Predictions of a model fitted to DFT for known or invented materials

With ML-DFT-r2SCAN, we obtain for the Ca-Zn-Ga compound CaZn2Ga6 (P4/mmm, No. 123) an interband ε2 (2 eV) of 32.4. With ML-r2SCAN+rVV10, we obtain for Ca3La5Se8 (calcium lanthanum selenide) (I4_1/amd, No. 141) an interband ε2 (2 eV) of 1.66. With ML-DFT-r2SCAN, we obtain for C2GeS3Sc6 (C2/m, No. 12) an interband ε2 (2 eV) of 10.5. With ML-DFT-r2SCAN, we obtain for Mg6IrPt5 (Cmmm) an interband ε2 (2 eV) of 16.7. With ML-DFT-r2SCAN, we obtain for the Ca-Au-Sn compound CaAu2Sn (Fm-3m, No. 225) an interband ε2 (2 eV) of 10.1. With ML-DFT-r2SCAN, we obtain for the Co-Al compound Co7Al10 (R-3m, No. 166) an interband ε2 (2 eV) of 14.5. With ML-DFT-r2SCAN, we obtain for Sc2FeAs2 (scandium iron arsenide) (P6_3/mmc, No. 194) an interband ε2 (2 eV) of 15.2. Calculations on ScCaGe3 (scandium calcium germanide) (Cmcm, No. 63) with ML-DFT-r2SCAN yield an interband ε2 (2 eV) of 16.1.